Machine-learning estimates, not calculations

With surrogate HSE, we obtain for diffusion of Si-site O via Si vacancies in 3C-SiC in No. 216 (1+ charge state) a migration barrier of 7.31 eV.